Rough figures, taken from calculations and perturbed at random.

Approximate HSE puts the binding energy (isolated defects minus complex) for Fermi level at the host's own trapped hole's level for the Fᵢ–Hᵢ pair in monoclinic hafnia (remark: F_i–H_i can rearrange into a lower defect; F_i(+1) can rearrange into a lower defect; F_i can rearrange into a lower defect) at -0.20 eV.
With exchange and correlation described by approximate HSE, the binding energy (isolated defects minus complex) for Fermi level at the conduction band minimum for the N_O–Naᵢ pair in quartz (silicon dioxide) (P3₂21, #154) (remark: the host may rearrange around N_O–Na_i(-2); some electrons of N_O–Na_i(-2) may be the host's own; the host may rearrange around Na_i(-1)) is -0.17 eV.
If you need the binding energy (isolated defects minus complex) for S_N[+1] + Nᵢ[+3] -> (S_N–Nᵢ)[+4] for the S_N–Nᵢ pair in aluminum nitride (AlN) (remark: S_N–N_i(+4) has rearranged away from the named sites; S_N–N_i(+4) may not be converged), approximate HSE gives -1.0 eV.
With exchange and correlation described by approximate HSE, the binding energy (isolated defects minus complex) for Fermi level at the conduction band minimum for the N_Si–S_Si pair in silicon (Si) is about 2.4 eV.
According to approximate HSE, the binding energy (isolated defects minus complex) for Fermi level in the middle of the gap for the Al_C–Hᵢ pair in cubic diamond (carbon) equals about 1.2 eV.
For the V_O–Hᵢ pair in monoclinic zirconium dioxide (remark: the atom fills the vacancy), the binding energy (isolated defects minus complex) for V_O[+1] + Hᵢ[-1] -> (V_O–Hᵢ)[0] at the approximate r²SCAN level of theory is about 1.8 eV.
According to approximate HSE, the binding energy (isolated defects minus complex) for Be_Ga[-1] + V_Ga[-2] -> (Be_Ga–V_Ga)[-3] for Be on Ga's site next to a vacancy of Ga in wurtzite GaN (P63mc) (remark: Be_Ga–v_Ga can rearrange into a lower defect) equals about -0.15 eV.
Within approximate HSE, the binding energy (isolated defects minus complex) for Fermi level at the conduction band minimum for the Be_Al–Sc_Al pair in aluminum nitride (AlN) comes to 0.3 eV.
Approximate HSE predicts the binding energy (isolated defects minus complex) for Fermi level at the valence band maximum for the B_Si–Cᵢ pair in 4H-silicon carbide to be 3.73 eV.
Result for Ag on Cd's site next to a vacancy of Te in zinc-blende CdTe (F-43m), approximate r²SCAN level, binding energy (isolated defects minus complex) for Ag_Cd[-1] + V_Te[0] -> (Ag_Cd–V_Te)[-1]: 0.67 eV.
The short answer is that the approximate HSE binding energy (isolated defects minus complex) for Fermi level at the conduction band minimum for the S_As–Si_As pair in gallium(III) arsenide (GaAs) is about 0.61 eV.
Approximate PBE0 binding energy (isolated defects minus complex) for C_Al[0] + Ti_Al[0] -> (C_Al–Ti_Al)[0] for the C_Al–Ti_Al pair in α-aluminum oxide (R3̄c, #167) (remark: C_Al–Ti_Al(0) has rearranged away from the named sites): about 1.24 eV.
At the approximate r²SCAN level, the binding energy (isolated defects minus complex) for F_S[-1] + F_S[0] -> (F_S–F_S)[-1] for F on S's site next to F on S's site in 2H-MoS2 (P63/mmc) is 0.1 eV.
Density functional theory with approximate HSE puts the binding energy (isolated defects minus complex) for Fermi level at the host's own trapped hole's level for Al on Hf's site next to interstitial H in HfO2 (Pca21) (remark: the host may rearrange around Al_Hf(+1)) at about -0.08 eV.
